Properties predicted by machine learning for known or invented materials:

With ML-r2SCAN+rVV10 with HSE06 band edges, we obtain for Cu(111) on LiYF4(112) (scheelite structure) an n-type Schottky barrier of 4.26 eV.

With ML-r2SCAN+rVV10, we obtain for a-Al2O3–B2O3–CaO–SiO2 (36.5 mol% Al2O3, 22.2 mol% B2O3, 31.7 mol% CaO, 9.5 mol% SiO2) (remark: a learned potential made the glass) a Young's modulus E of 82 GPa.

Calculations on the oxygen self-interstitial (O_i) in SrLaMgSbO6 (P2_1) with ML-r2SCAN with HSE06 band edges (remark: further charges may be stable) yield an acceptor ionization energy (0/-1) of 3.19 eV.

With ML-r2SCAN meta-GGA, we obtain for CaAlNbO5 (Cc) an average linear thermal expansion coefficient at 300 K of 8.0 10⁻⁶/K.

With ML-r2SCAN+rVV10, we obtain for Y(0001) on Sn-ended Zr2SnC(0001) (211 MAX structure) (remark: this method failed a lab check) a work of separation of 2.92 J/m2.

Calculations on P4/mmm K2PdCl4(001) on F-43m GaAs(100) with ML-r2SCAN+rVV10 with HSE06 band edges yield an Ev(film) - Ev(substrate) of -2.66 eV.

With ML-r2SCAN+rVV10, we obtain for a-Ge33Te26As24Se17 (remark: a learned potential made the glass) an energy of formation ΔEf of 0.02 eV atom⁻¹.

With ML-HSE06 with spin–orbit coupling, we obtain for In0.125Al0.4375Ga0.4375As/GaAs on Si0.25Ge0.75(001) (remark: this method failed a lab check) an Ec(second layer) - Ec(first layer) of -0.24 eV.